Mg$_{3}$Ir$_{2}$H$_{12}$ (Cm) was studied in ML-hybrid DFT (HSE06), where its predicted E$_{gap}$ equals 4.5 eV.